Machine-learning estimates, not calculations

Q: What does estimated r²SCAN+rVV10 give for tetragonal Zr3Te(100) on a tetragonal Pb2ZrTiO6(110) [perovskite (100)] substrate (remark: this method failed a lab check: work of separation)?
A: The W_sep is 2.5 J/m².

Task: estimate the estimated r²SCAN+rVV10 result for hexagonal Sc5Ge3(10-10) on a fcc Ac(110) substrate.
Answer: W_sep 1.7 J/m²

Task: estimate the estimated r²SCAN+rVV10 result for I4/mmm Sr4As2O(001) on R-3m NaYS2(10-14).
Answer: W_sep 0.7 J/m²

Task: estimate the estimated r²SCAN+rVV10 result for Na(110) on rutile-type TiO2(101) (remark: this method failed a lab check: a work of adhesion's change between two substrates).
Answer: W_sep 1.2 J/m²

Q: What does estimated r²SCAN+rVV10 give for orthorhombic FeB(110) on an orthorhombic Sr2SnS4(100) substrate (remark: this method failed a lab check: work of separation)?
A: The W_sep is 0.7 J/m².

Q: What does estimated r²SCAN+rVV10 give for Ag(001) on MgTiO3(10−14) (remark: this method failed a lab check: a work of adhesion's change between two substrates)?
A: The W_sep is 0.7 J/m².

Q: What does estimated r²SCAN+rVV10 give for trigonal ZrTe2(0001) on a hexagonal La(0001) substrate?
A: The W_sep is 1.9 J/m².

Task: estimate the estimated r²SCAN+rVV10 result for hexagonal NbSe2(0001) on a tetragonal TaO2(100) substrate.
Answer: W_sep 0.5 J/m²

Q: What does estimated r²SCAN+rVV10 give for P-6m2 WC(10-10) on Amm2 BaTiO3(100) (remark: this method failed a lab check: work of separation)?
A: The W_sep is 1.4 J/m².

Q: What does estimated r²SCAN+rVV10 give for P63/mmc BN(0001) on P-4m2 HgCdTe2(112) [zincblende (110)]?
A: The W_sep is 0.2 J/m².

Q: What does estimated r²SCAN+rVV10 give for I4/mmm PbF4(001) on Fm-3m MgO(100)?
A: The W_sep is 1.1 J/m².

Q: What does estimated r²SCAN+rVV10 give for α-MoGe2(001) on a cubic K2O(110) substrate (remark: this method failed a lab check: work of separation)?
A: The W_sep is 1.4 J/m².

Q: What does estimated r²SCAN+rVV10 give for orthorhombic IrGe(001) on a hexagonal Co(0001) substrate?
A: The W_sep is 3.3 J/m².

Q: What does estimated r²SCAN+rVV10 give for Fm-3m Ir(111) on I4/mcm Zr2Ni(110)?
A: The W_sep is 6 J/m².

Q: What does estimated r²SCAN+rVV10 give for M'-GdTaO4(001) on an orthorhombic BaAu2P4(001) substrate?
A: The W_sep is 0.8 J/m².

Q: What does estimated r²SCAN+rVV10 give for cubic Ir3Ge7(100) on a cubic Rb2Te(110) substrate (remark: this method failed a lab check: work of separation)?
A: The W_sep is 0.8 J/m².